Estimates from a network trained on simulations for real and hypothetical materials:

Calculations on KNbO3/LaSc0.5Ga0.5O3 on a (001) SrZr0.5Sn0.5O3 substrate with an ML model of a dielectric-dependent hybrid + SOC (remark: this method failed a lab check) yield a conduction-band edge of the second layer above that of the first layer of 3.36 eV.